Surrogate-model predictions

## Si, pair made of selenium on a lattice site and a vanadium interstitial defect
ML-HSE06 results
remark: shallow levels aren't counted
transition level above valence band (+2/+1): 0.12 eV

## 4H-SiC, Sn at a C site beside Si in place of one C atom
estimated HSE06 results
remark: shallow levels aren't counted
transition level above valence band (+1/0): 1.18 eV

## m-HfO2, 1NN complex of Be at an interstitial site with one N atom in an interstitial position
ML-predicted HSE06 results
remark: shallow levels aren't counted
+1/-1 level relative to the VBM: 3.1 eV